Surrogate-model predictions

crystal; case; functional; result
polar orthorhombic HfO2; Lu_Hf-Fe_i complex; estimated HSE06; binding energy (attraction positive) for Lu_Hf(-1) + Fe_i(+1) → Lu_Hf–Fe_i(0) 0.34 eV
4H-SiC; nearest-neighbor pair of a F_i interstitial and B at a C site; ML-predicted HSE06; binding energy (positive if they attract) (B_C(+1) + F_i(+1) → B_C–F_i(+2)) 2.4 eV